Machine-learning estimates, not calculations

Within ML-estimated r²SCAN+rVV10, Pd3Sn(111) [Pm-3m] deposited on SrCO3(001) [Pnma] (remark: this method failed a lab check: work of separation) is found to have a work of separation of 0.5 J/m².
Within ML-estimated r²SCAN+rVV10, AlTi4N3(0001) [P6_3/mmc] deposited on KErS2(0001) [R-3m] (remark: this method failed a lab check: work of separation) is found to have a work of separation of 0.4 J/m².
BaSe(100) [Fm-3m] deposited on GeTe(11-20) [R3m] was studied in ML-estimated r²SCAN+rVV10, where its work of separation equals 0.4 J/m².
Within ML-estimated r²SCAN+rVV10, Fd-3m LaMg2(100) on Pa-3 PdAs2(110) is found to have a work of separation of 3 J/m².
P63/mmc NiSb(10-11) on R3c BaB2O4(11-20) was studied in ML-estimated r²SCAN+rVV10 (remark: this method failed a lab check: work of separation), where its work of separation equals 0.9 J/m².
Within ML-estimated r²SCAN+rVV10, Pb(111) deposited on MgWO4(010) (wolframite structure) (remark: this method failed a lab check: a work of adhesion's change between two substrates) is found to have a work of separation of 0.4 J/m².
LaB6(111) [Pm-3m] deposited on NiTe2(0001) [P-3m1] was studied in ML-estimated r²SCAN+rVV10, where its work of separation equals 0.7 J/m².
Within ML-estimated r²SCAN+rVV10, Pm-3m LuPd(110) on P63/mmc Ti(0001) is found to have a work of separation of 3.2 J/m².
Within ML-estimated r²SCAN+rVV10, Co(0001) [P6_3/mmc] deposited on CsH(110) [Fm-3m] (remark: this method failed a lab check: work of separation) is found to have a work of separation of 1.1 J/m².
Within ML-estimated r²SCAN+rVV10, WC(10-10) [P-6m2] deposited on TbHg(111) [Pm-3m] is found to have a work of separation of 3.4 J/m².
Within ML-estimated r²SCAN+rVV10, ScGe(010) [Cmcm] deposited on ZnCl2(100) [Pna2_1] (remark: this method failed a lab check: work of separation) is found to have a work of separation of 1.1 J/m².
NbAu2(10-10) [P6/mmm] deposited on MgPd(100) [Pm-3m] was studied in ML-estimated r²SCAN+rVV10, where its work of separation equals 3.8 J/m².
Within ML-estimated r²SCAN+rVV10, Pbcn FeAl3Si2(001) on Fm-3m Ag(110) is found to have a work of separation of 2.5 J/m².
Within ML-estimated r²SCAN+rVV10, Zr2InN(0001) [P6_3/mmc] deposited on GeO2(10-10) [P3_121] (remark: this method failed a lab check: work of separation) is found to have a work of separation of 4.3 J/m².
HoRh(110) [Pm-3m] deposited on TiCoSb(110) [F-43m] was studied in ML-estimated r²SCAN+rVV10 (remark: this method failed a lab check: work of separation), where its work of separation equals 2.9 J/m².
Within ML-estimated r²SCAN+rVV10, Pt2Si(112) [I4/mmm] deposited on PbTiO3(110) [Pm-3m] (remark: this method failed a lab check: work of separation) is found to have a work of separation of 1.5 J/m².